Machine-learning estimates, not calculations

rhombohedral RbHoS2(0001)/rhombohedral MgAl2Se4(0001) interface by ML-estimated r2SCAN+rVV10 → interface separation energy 0.18 J/m²